Machine-learning estimates, not calculations

Formula & Method & Work of separation [J/m²] \\
\hline
R-3m Ba2NF(10-14) on Fd-3m Si(100) & ML-r²SCAN+rVV10 & 2.8 \\